Neural-network predictions for possibly hypothetical materials (not calculations).

With ML-r2SCAN+rVV10, we obtain for SrBeGeSe<sub>4</sub> [Ama2, No. 40] (at T = 300 K) an isotopically pure lattice thermal conductivity of 2.26 W/(m K).
Calculations on strontium gallium aluminum sulfide (SrGaAlS<sub>4</sub>) [P4/nbm, No. 125] (at T = 300 K) with ML-r2SCAN+rVV10 yield an isotopically pure lattice thermal conductivity of 4.5 W/(m K).
With ML-DFT-r2SCAN, we obtain for bismuth oxide (BiO<sub>3</sub>) [P1, No. 1] a mean lattice thermal conductivity with one isotope of each element at 300 K by the Boltzmann equation in r2SCAN of 3.3 W/(m K).
With ML-DFT-r2SCAN, we obtain for NaBa<sub>4</sub>B<sub>3</sub>N<sub>6</sub> [Im-3m, No. 229] a mean lattice thermal conductivity with one isotope of each element at 300 K by the Boltzmann equation in r2SCAN of 2.28 W/(m K).
With ML-DFT-r2SCAN, we obtain for sodium europium vanadium oxide (Na<sub>7</sub>Eu<sub>7</sub>V<sub>8</sub>O<sub>34</sub>) [I4<sub>1</sub>/amd, No. 141] (at T = 300 K) an isotopically pure lattice thermal conductivity of 1.55 W/(m K).
With ML-DFT-r2SCAN, we obtain for CsSbO3 [Fd-3m] a mean lattice thermal conductivity with one isotope of each element at 300 K by the Boltzmann equation in r2SCAN of 3.7 W/(m K).
With ML-r2SCAN+U, we obtain for GaV(PO<sub>4</sub>)<sub>2</sub>F<sub>2</sub> [P-1, No. 2] (at T = 300 K) an isotopically pure lattice thermal conductivity of 6.0 W/(m K).
With ML-DFT-r2SCAN, we obtain for ordered Sr<sub>0.5</sub>Ca<sub>0.5</sub>UO<sub>4</sub> [R-3m, No. 166] a mean lattice thermal conductivity with one isotope of each element at 300 K by the Boltzmann equation in r2SCAN of 6.2 W/(m K).
Calculations on SrCu<sub>2</sub>SiO<sub>6</sub> [I4<sub>1</sub>/a, No. 88] (at T = 300 K) with ML-DFT-r2SCAN yield an isotopically pure lattice thermal conductivity of 7.2 W/(m K).
With ML-DFT-r2SCAN, we obtain for ordered Zn<sub>0.5</sub>Cd<sub>0.5</sub>Te<sub>0.25</sub>Se<sub>0.1875</sub>S<sub>0.5625</sub> [P-1, No. 2] (at T = 300 K) an isotopically pure lattice thermal conductivity of 3.8 W/(m K).
Calculations on YAg<sub>2</sub>Mg<sub>2</sub>V<sub>3</sub>O<sub>12</sub> [I4<sub>1</sub>/acd, No. 142] (temperature: 300) with ML-DFT-r2SCAN yield a mean lattice thermal conductivity with one isotope of each element at 300 K by the Boltzmann equation in r2SCAN of 1.73 W/(m K).
With ML-DFT-r2SCAN, we obtain for Rb<sub>2</sub>TaAlFe<sub>6</sub>O<sub>14</sub> [P-1, No. 2] (at T = 300 K) an isotopically pure lattice thermal conductivity of 2.87 W/(m K).